According to an ML model of a dielectric-dependent hybrid+SOC, a BaₓPb₁₋ₓSnO₃ (x = 0.5)/CaTiO₃ heterostructure, (001) orientation, at the in-plane lattice constant of La₀.₅Y₀.₅ScO₃ (remark: this method failed a lab check) has a barrier height for holes going from Ba₀.₅Pb₀.₅SnO₃ to CaTiO₃ of -0.03 eV.
At the ML model of a dielectric-dependent hybrid+SOC level, a Sr₀.₅Ca₀.₅Zr₀.₇₅Sn₀.₂₅O₃/Ba₀.₅Sr₀.₅Zr₀.₇₅Sn₀.₂₅O₃ heterostructure, (001) orientation, at the in-plane lattice constant of Ba₀.₅Pb₀.₅Hf₀.₅Ti₀.₅O₃ (remark: this method failed a lab check) shows a barrier height for holes going from Sr₀.₅Ca₀.₅Zr₀.₇₅Sn₀.₂₅O₃ to Ba₀.₅Sr₀.₅Zr₀.₇₅Sn₀.₂₅O₃ of -0.01 eV.
According to an ML model of a dielectric-dependent hybrid+SOC, NaNbO3/PbHf0.25Ge0.75O3 on KNbO3(001) (remark: this method failed a lab check) has a barrier height for holes going from NaNbO₃ to PbHf₀.₂₅Ge₀.₇₅O₃ of -0.72 eV.
At the ML model of a dielectric-dependent hybrid+SOC level, a β-Al₁.₂₅In₀.₂₅Ga₀.₅O₃/β-(AlₓGa₁₋ₓ)₂O₃ (x = 0.25) heterostructure, (010) orientation, at the in-plane lattice constant of β-Al₀.₇₅In₀.₅Ga₀.₇₅O₃ (remark: this method failed a lab check) shows a barrier height for holes going from β-Al₁.₂₅In₀.₂₅Ga₀.₅O₃ to β-Al₀.₅Ga₁.₅O₃ of -0.24 eV.
At the ML model of a dielectric-dependent hybrid+SOC level, a SrTiO₃/AgSbO₃ heterostructure, (001) orientation, at the in-plane lattice constant of Y₀.₅Bi₀.₅GaO₃ (remark: this method failed a lab check) shows a barrier height for holes going from SrTiO₃ to AgSbO₃ of -0.43 eV.
According to an ML model of a dielectric-dependent hybrid+SOC, K0.5Na0.5SbO3/CaHfO3 on Ba0.5Ca0.5SnO3(001) (remark: this method failed a lab check) has a barrier height for holes going from K₀.₅Na₀.₅SbO₃ to CaHfO₃ of -0.10 eV.
At the ML model of a dielectric-dependent hybrid+SOC level, a KₓNa₁₋ₓNbO₃ (x = 0.5)/K₀.₅Ag₀.₅Ta₀.₂₅Nb₀.₇₅O₃ heterostructure, (001) orientation, at the in-plane lattice constant of La₀.₅Y₀.₅ScO₃ (remark: this method failed a lab check) shows a barrier height for holes going from K₀.₅Na₀.₅NbO₃ to K₀.₅Ag₀.₅Ta₀.₂₅Nb₀.₇₅O₃ of -0.17 eV.
At the ML model of a dielectric-dependent hybrid+SOC level, a BiGaO₃/KₓNa₁₋ₓNbO₃ (x = 0.5) heterostructure, (001) orientation, at the in-plane lattice constant of LaAl₀.₇₅Sc₀.₂₅O₃ (remark: this method failed a lab check) shows a barrier height for holes going from BiGaO₃ to K₀.₅Na₀.₅NbO₃ of 0.94 eV.
According to an ML model of a dielectric-dependent hybrid+SOC, a KTaₓNb₁₋ₓO₃ (x = 0.25)/LaAlO₃ heterostructure, (001) orientation, at the in-plane lattice constant of AgTaO₃ (remark: this method failed a lab check) has a barrier height for holes going from KTa₀.₂₅Nb₀.₇₅O₃ to LaAlO₃ of -0.07 eV.
According to an ML model of a dielectric-dependent hybrid+SOC, a β-(AlₓGa₁₋ₓ)₂O₃ (x = 0.375)/β-AlₓIn₁₋ₓGaO₃ (x = 0.5) heterostructure, (2̄01) orientation, at the in-plane lattice constant of β-Al₀.₇₅Ga₁.₂₅O₃ (remark: this method failed a lab check) has a barrier height for holes going from β-Al₀.₇₅Ga₁.₂₅O₃ to β-Al₀.₅In₀.₅GaO₃ of -0.59 eV.
At the ML model of a dielectric-dependent hybrid+SOC level, Sr0.5Pb0.5Zr0.75Hf0.25O3/BiScO3 on La0.5Y0.5ScO3(001) (remark: this method failed a lab check) shows a barrier height for holes going from Sr₀.₅Pb₀.₅Zr₀.₇₅Hf₀.₂₅O₃ to BiScO₃ of 0.02 eV.
According to an ML model of a dielectric-dependent hybrid+SOC, a β-Ga₂O₃/β-AlGaO₃ heterostructure, (2̄01) orientation, at the in-plane lattice constant of β-Al₁.₂₅In₀.₅Ga₀.₂₅O₃ (remark: this method failed a lab check) has a barrier height for holes going from β-Ga₂O₃ to β-AlGaO₃ of 0.16 eV.